Values estimated by a neural network for known or invented materials:

With ML-r2SCAN+rVV10 with HSE06 band edges, we obtain for a film of tetragonal BaO2 (001) on tetragonal Dy2O2Te (101) (remark: 4f levels left out) a barrier height for holes going from BaO2 to Dy2O2Te of -2.12 eV. With ML-r2SCAN+rVV10 with HSE06 band edges, we obtain for a film of α-Ge3N4 (10-10) on cubic InP (110) a barrier height for holes going from Ge3N4 to InP of -0.96 eV.